Crystal, Space group, Method, Lightness in the CIE L*a*b* color space
SrRu2Mn9, P6/mmm, ML-r2SCAN, 78.4
Ca3Cu15Pd24W, P-1, ML-r2SCAN, 81.6
In4HfPd15, P4/mmm, ML-r2SCAN, 84.0
Sr2PdCu2, C2/m, ML-r2SCAN, 74.3
YSrPd, C2/m, ML-r²SCAN+rVV10, 78.5
Ca2MgIn9, P4/mmm, ML-r2SCAN, 94.1
Ba3Zr2Bi4, C2/m, ML-r²SCAN+rVV10, 67.7
ScBi2Ni5, I4/mmm, ML-r2SCAN, 81.3
Ca2Au3Al4Sn, P-4m2, ML-r2SCAN, 77.4
Ca5Co3Sn2P10Ir3Pt2, I-4m2, ML-r2SCAN, 72.2
Mg5Rh4Cu, P4/mmm, ML-r2SCAN, 82.8
Pd2InB2, I4/mmm, ML-r2SCAN, 76.8
MnIr4Zn2Ge, P4/mmm, ML-r2SCAN, 75.8
Ca2Mg16AlNi2Bi6, P4mm, ML-r2SCAN, 79.2
La16Al3InGa2, P3c1, ML-r2SCAN, 85.4
Rh6AgBr5, Cmmm, ML-r2SCAN, 74.9
Al3Tl8Zn3In8Ag4, P2/m, ML-r2SCAN, 92.3
LaAg3Al3, P2_1/m, ML-r2SCAN, 81.0
Sb4Fe3W4, C2/m, ML-r2SCAN, 76.5
La6GdSb3P4, P-62m, ML-r²SCAN+rVV10, 65.7
Sc7TeS7, I4mm, ML-r2SCAN, 43.8
CeScNi4, F-43m, ML-r2SCAN, 81.7
Ru2Ni9In, P4/mmm, ML-r2SCAN, 85.7
NaZn4PdPt12, I4/mmm, ML-r2SCAN, 84.7
Ta8V12Te5C10S5, P2, ML-r2SCAN, 73.6
Ti10Al2Zn3Ga2B3, Cmmm, ML-r2SCAN, 77.1
MgNb2Ir2, P4/mbm, ML-r2SCAN, 78.7
RhGeS3, P21/m, ML-r2SCAN, 71.8
Zn2Fe4SiSnRu4, R3m, ML-r2SCAN, 80.0
La4Al3Zn6Cu6Pd19, Cm, ML-r2SCAN, 79.0
Ta3Mo2W4, P-3m1, ML-r2SCAN, 79.3
SrRuIrSi2, P6/mmm, ML-r2SCAN, 71.4